Estimated by a model fitted to DFT

| Compound | Space group | Case | Method | Remark | Thermodynamic charge transition level (+3/+2) from the valence band [eV] |
|---|---|---|---|---|---|
| monoclinic HfO2 | P21/c | B_Hf-Fe_i pair | ML-HSE06 | shallow levels aren't counted | 1.02 |